Machine-learning estimates, not calculations

AlAs, vacancy-mediated O_As (V_As partner) carrying total charge +2, zinc-blende
functional: ML-HSE06
migration barrier: 2.44 eV

ZrSiO4 (space group I41/amd), interstitial S atom, q = +2, zircon-type
functional: ML-predicted r2SCAN
migration energy: 1.33 eV

InGaAs2 (space group P-4m2), Si migration by the interstitial mechanism, ordered zinc-blende, charge 0
functional: ML-r2SCAN
hopping barrier for long-range diffusion: 0.6 eV

SiC (space group F-43m), In_Si + V_Si complex [+3], 3C
functional: estimated r2SCAN
rate-limiting migration barrier: 5.57 eV

rutile GeO2, diffusing C interstitials in the +2 charge state
functional: surrogate r2SCAN
kinetic barrier to long-range diffusion: 1.5 eV

HfO2 (space group Pca21), Fe migration by the interstitial mechanism, polar orthorhombic, charge +3
functional: ML-predicted HSE06
diffusion barrier: 3 eV

ZnSe, Si on Zn moving with a neighbouring V_Zn, q = 0, zinc-blende
functional: ML-HSE06
migration barrier: 2.02 eV

BeO, Au interstitial in the 0 charge state, wurtzite
functional: ML-estimated HSE06
diffusion barrier: 0.86 eV

SiGe (space group F-43m), S interstitial in the -2 charge state, ordered zinc-blende
functional: estimated r2SCAN
migration barrier: 1.19 eV

Ge, diffusing Si interstitials carrying total charge 0, diamond-cubic
functional: ML-predicted HSE06
kinetic barrier to long-range diffusion: 0.68 eV

orthorhombic NiSi, mobile interstitial H
functional: ML-predicted r2SCAN
migration barrier: 0.43 eV

ZrN (space group Fm-3m), Si migration by the vacancy mechanism, rock-salt, on N's site, paired with a vacancy of N
functional: estimated r2SCAN
migration enthalpy: 4.14 eV

ZrO2 (space group P42/nmc), Bi interstitial in charge state +3, tetragonal
functional: ML-estimated r2SCAN
long-range migration barrier: 2.07 eV